| Formula | Space group | Case | Theory | Heat capacity weighted anharmonic linewidth percent of frequency |
|---|---|---|---|---|
| Ra4SbPO | No. 107 | 300 K | ML-r2SCAN+rVV10 | 6.0 |
| TiO(NO3)2 (titanium oxynitrate) | No. 144 | 300 K | ML-r2SCAN+U | 6.0 |
| AsPPbO7 | No. 7 | 300 K | ML-r2SCAN+rVV10 | 3.5 |
| NiMg5O12 (nickel magnesium oxide) | No. 12 | 300 K | ML-r2SCAN+U+rVV10 | 0.9 |
| ZrPO4 | No. 13 | 300 K | ML-r2SCAN+U | 1.5 |
| Gd2Si2O7 (gadolinium disilicate) | No. 92 | 300 K | ML-r2SCAN meta-GGA | 1.6 |
| Ca6TiS8 (calcium titanium sulfide) | No. 225 | 300 K | ML-r2SCAN meta-GGA | 1.4 |
| In5P3S3 | No. 25 | 300 K | ML-r2SCAN+rVV10 | 1.1 |
| ErOI | No. 59 | 300 K | ML-r2SCAN+rVV10 | 2.0 |
| Fr2ZrS3 (francium zirconium sulfide) | No. 11 | 300 K | ML-r2SCAN+rVV10 | 5.3 |
| LuCaO3 (lutetium calcium oxide) | No. 14 | 300 K | ML-r2SCAN+U | 3.2 |
| Sr2Mn3PbS3O3 | No. 8 | 300 K | ML-r2SCAN meta-GGA | 3.7 |